Formula  Symmetry  Theory  Result
S₂B₇P₇  R3m, rhombohedral  ML-r²SCAN  electronic part of the relative permittivity (εel) 8.8
Li₂Y(BH₄)S₂  P3, trigonal  ML-r²SCAN  G 28.3 GPa